Within ML-r2SCAN shifted to the HSE06 gap, Be$_2$SeS in I$\bar{4}$2d, tetragonal is found to have a birefringence at 589 nm of 0.004.
Li2PbP4O12 in I-4 was studied in ML-DFT-r2SCAN, where its maximum phonon gap width Δω$_{max}$ equals 136 1/cm.
CdAlF5 in Immm was studied in ML-DFT-r2SCAN, where its energy separation between the two lowest conduction bands equals 4.1 eV.
Within ML-DFT-r2SCAN, YbPd$_2$ in Fd$\bar{3}$m, cubic is found to have a mean imaginary part of the interband dielectric function from 800 to 2500 nm of 42.
Within ML-DFT-r2SCAN, samarium oxysulfide (Sm$_2$O$_2$S) in P$\bar{3}$m1, trigonal is found to have a T$_D$ derived from the average phonon frequency of 508 K.
Within ML-r2SCAN+rVV10, Ba$_4$AlBAs$_2$S$_{10}$ in Cmc2$_1$, orthorhombic is found to have a frequency of the highest longitudinal optical (LO) mode at the Γ point of 817 1/cm.
Within ML-r2SCAN+rVV10, the cubic HfN(100)/half-Heusler NdPdBi(100) interface is found to have a closest atomic contact across the interface of 2.3 Å.
Y3ScO6 in Cmc21 was studied in ML-DFT-r2SCAN, where its estimated minimum direct band gap equals 4.3 eV.
Within ML-r2SCAN + SOC, lithium bromide (LiBr) in I4/mmm, tetragonal is found to have an energy separation of the spin-split conduction bands of 0 meV.
Within ML-r2SCAN+U shifted to the HSE06 gap, Cs$_7$GdFe$_6$O$_2$(PO$_4$)$_8$ in P$\bar{1}$, triclinic is found to have an Abbe value of 29.
ZrCr$_5$P$_3$ in Cm, monoclinic was studied in ML-DFT-r2SCAN, where its DOS at E$_F$ equals 0.51 per eV per atom.
Within ML-DFT-r2SCAN, HfTi$_4$N$_4$ in I4/m, tetragonal is found to have a bulk modulus B of 242 GPa.
Within ML-DFT-r2SCAN, CdGeN2 in Pna21 is found to have a mean polar LO phonon energy of 71 meV.
Hf$_2$CuSn$_2$Ge$_3$ in F$\bar{4}$3m, cubic was studied in ML-DFT-r2SCAN, where its volume-specific absorption cross-section σ$_{abs}$/V of a small sphere in H₂O (400–700 nm) equals 12 μm²/μm³.
A Li$_{\mathrm{Hg}}$ center in HgGa$_4$P$_4$Se in R3m, rhombohedral was studied in ML-DD-RSH-CAM (remark: further charges may be stable), where its (0/-) thermodynamic transition level below the conduction band edge equals 1.7 eV.
Cr$_3$Co$_2$Ga$_2$ in R3m, rhombohedral was studied in ML-DFT-r2SCAN, where its average acoustic velocity equals 3.6 km s⁻¹.